Task: estimate the ML-r2SCAN+rVV10 with HSE06 band edges result for O-site Cl (Cl_{O}) in leiteite (ZnAs2O4) (remark: further charges may be stable).
Answer: ε(1+/0) − E_v 3.17 eV

Task: estimate the ML-DD-RSH-CAM result for Mg-site Zn (Zn_{Mg}) in SrMg2S3 (P-3m1) (remark: further charges may be stable).
Answer: ε(1+/0) − E_v 0.56 eV

Task: estimate the ML-r2SCAN with HSE06 band edges result for interstitial O (O_{i}) in MoO3 (P21/c) (remark: further charges may be stable).
Answer: ε(1+/0) − E_v 1.78 eV

Q: What does ML-r2SCAN with HSE06 band edges give for O-site F (F_{O}) in Ag2W2O7 (P-1) (remark: further charges may be stable)?
A: The ε(1+/0) − E_v is 2.26 eV.

Q: What does ML-r2SCAN+rVV10 with HSE06 band edges give for La on Rb's site in RbCrSe2 (R3m) (remark: further charges may be stable)?
A: The ε(1+/0) − E_v is 1.55 eV.

Task: estimate the ML-HSE06 hybrid DFT result for N on O's site in CaO2 (Pa-3) (remark: further charges may be stable).
Answer: ε(1+/0) − E_v 1.54 eV

Task: estimate the ML-DD-RSH-CAM result for Mn-site Nb (Nb_{Mn}) in Sc2Mn2S7 (C2/m) (remark: further charges may be stable).
Answer: ε(1+/0) − E_v 0.78 eV

Q: What does ML-DD-RSH-CAM give for N on Tl's site in TlAlN2 (I-42d) (remark: further charges may be stable)?
A: The ε(1+/0) − E_v is 1.37 eV.

Task: estimate the ML-HSE06 hybrid DFT result for Ta on As's site in Cd3(AsO4)2 (P21/c) (remark: further charges may be stable).
Answer: ε(1+/0) − E_v 1.16 eV

Q: What does ML-r2SCAN with HSE06 band edges give for As-site Sn (Sn_{As}) in In6As10O23 (Cm) (remark: further charges may be stable)?
A: The ε(1+/0) − E_v is 0.81 eV.

Q: What does ML-HSE06 hybrid DFT give for Te-site Cl (Cl_{Te}) in ordered Rb0.5Li0.5Te2 (P212121) (remark: further charges may be stable)?
A: The ε(1+/0) − E_v is 0.53 eV.

Q: What does ML-r2SCAN with HSE06 band edges give for N on the Bi site (N_{Bi}) in BiNO4 (P-1) (remark: further charges may be stable)?
A: The ε(1+/0) − E_v is 1.18 eV.

Task: estimate the ML-HSE06 hybrid DFT result for Sr-site La (La_{Sr}) in Li4SrP2 (R-3m) (remark: further charges may be stable).
Answer: ε(1+/0) − E_v 1.63 eV

Task: estimate the ML-r2SCAN with HSE06 band edges result for Ce-site Y (Y_{Ce}) in Sr3CeTh2N6 (C2/m) (remark: further charges may be stable).
Answer: ε(1+/0) − E_v 0.14 eV

Q: What does ML-DD-RSH-CAM give for a F vacancy (V_{F}) in SbIrF6 (R-3) (remark: further charges may be stable)?
A: The ε(1+/0) − E_v is 1.76 eV.

Q: What does ML-HSE06 hybrid DFT give for the Li interstitial (Li_{i}) in Ba3WO6 (R-3) (remark: further charges may be stable)?
A: The ε(1+/0) − E_v is 3.87 eV.

Q: What does ML-DD-RSH-CAM give for P vacancy in YZnPO (R-3m) (remark: further charges may be stable)?
A: The ε(1+/0) − E_v is 1.44 eV.

Task: estimate the ML-HSE06 hybrid DFT result for As-site Te (Te_{As}) in FeSi4As4 (P1) (remark: further charges may be stable).
Answer: ε(1+/0) − E_v 1.69 eV

Q: What does ML-r2SCAN+rVV10 with HSE06 band edges give for Mg on In's site in AgZn2InTe4 (I-42m) (remark: further charges may be stable)?
A: The ε(1+/0) − E_v is 0.01 eV.

Q: What does ML-r2SCAN with HSE06 band edges give for Si on Ca's site in Ca2SnO4 (Pbca) (remark: further charges may be stable)?
A: The ε(1+/0) − E_v is 3.88 eV.

Q: What does ML-r2SCAN with HSE06 band edges give for Hg vacancy in Hg2As3P (P212121) (remark: further charges may be stable)?
A: The ε(1+/0) − E_v is 0.06 eV.

Q: What does ML-r2SCAN+rVV10 with HSE06 band edges give for Cd-site In (In_{Cd}) in KCdCl3 (Pnma) (remark: further charges may be stable)?
A: The ε(1+/0) − E_v is 3.69 eV.

Q: What does ML-HSE06 hybrid DFT give for S on the Zn site (S_{Zn}) in ordered Mg0.5Zn0.5S (P-4m2) (remark: further charges may be stable)?
A: The ε(1+/0) − E_v is 0.85 eV.

Q: What does ML-r2SCAN with HSE06 band edges give for Zn-site Mg (Mg_{Zn}) in Rb2ZnH4 (Pnma) (remark: further charges may be stable)?
A: The ε(1+/0) − E_v is 1.03 eV.